The following values are all machine-learning estimates of the named functional's results, rather than calculations or measurements. Some random noise has been added.

With estimated HSE06, the Eb for neutral defects (energy released on pairing) for the Tiᵢ–Al_Ga complex in GaSb (gallium antimonide) is 0.5 eV.
Question: For one Au atom in an interstitial position at the buried interface of Mg-covered Si (111) (remark: an idealized interface), what is the solute segregation energy (energy with the dopant at its preferred interface site less that with it in the semiconductor) in estimated r2SCAN? Answer: -3.05 eV.
Entry for the Au_i defect at the interface of YGe on SiGe (110) (remark: an idealized interface): estimated r2SCAN segregation energy (final minus initial energy as the dopant leaves the semiconductor interior for the best interface site) = -1.9 eV.
Checked the estimated HSE06 binding energy (positive if they attract) (between neutral defects) for the zirconium–lithium complex (Zr_Si–Li_Si) in elemental silicon-I and got about 2.8 eV.
The table lists the estimated HSE06 pair binding energy (neutral defects, positive = bound) for a nearest-neighbor V_Hf–Agᵢ pair in o-hafnium oxide (Pca2₁) as about 9.1 eV.
The relaxed work of separation that estimated r²SCAN+rVV10 assigns to Ag (001) on HfGeO$_4$ (001) (scheelite structure) with O at an areal density of 8.5 nm^-2 where the two meet (remark: this method failed a lab check: a work of adhesion's change between two substrates) is about 0.64 J m⁻².
System: Rh (111) in contact with Ga$_2$O$_3$ (010) (β-gallia structure) across an interface containing H at 8.7 atoms per nm² (remark: this method failed a lab check: a work of adhesion's change between two substrates); functional: estimated r²SCAN+rVV10; relaxed film-substrate work of separation: about 1.4 J m⁻².
[estimated HSE06] The Eb (neutral defects, energy cost of separating the pair) for the Sb_P–S_P pair in zinc-blende indium(III) phosphide is 0.14 eV.
With the estimated r²SCAN+rVV10 functional, the work of separation after relaxation for the Au (001)/Pd$_2$Si (11$\bar{2}$1) (Fe2P structure) stack with 1.0e15 C atoms per square centimetre between the layers (remark: this method has passed no lab check, and failed one on pairs that react) works out to 1.52 J m⁻².
Density functional theory with estimated r²SCAN+rVV10 puts the relaxed work of separation (cost per unit area of detaching the film, with the impurity on the more favourable face) for Cu$_3$Au (111) on TiSi$_2$ (111) (C49 structure) with an amount of Mg equivalent to 0.21 ML trapped beneath the film (remark: this method has passed no lab check, and failed one on pairs that react) at 1.8 J m⁻².
Estimated HSE06 | interstitial Cu paired with interstitial S (Cu_i–S_i) in anatase TiO2 (I41/amd, No. 141) | binding energy Eb for neutral defects (> 0 is attractive) | 2.1 eV
Based on estimated HSE06, the pairing energy (energy released on pairing) for neutral defects for the (H_i + In_Ge) complex in α-germanium is estimated at 1.5 eV.
For the Pd (111)/HfO$_2$ (210) (polar orthorhombic hafnia structure) interface with a sheet density of 2.6e14 B atoms per cm² (remark: this method failed a lab check: a work of adhesion's change between two substrates), the interfacial work of separation (both surfaces relaxed, impurity retained by the one that binds it more strongly) at the estimated r²SCAN+rVV10 level of theory is 1.65 J m⁻².
Method: estimated r2SCAN; property: best-site segregation energy (interface minus semiconductor interior); structure: interstitial Hf at the interface between Ru (hcp) and Ge (001) (remark: an idealized interface); value: about -3.18 eV.
For a substitutional C impurity at the Se site paired with an interstitial Cl atom in 2H-WSe2, estimated HSE06 gives the association energy (neutral pair from neutral constituents, > 0 is attractive) as 2.62 eV.
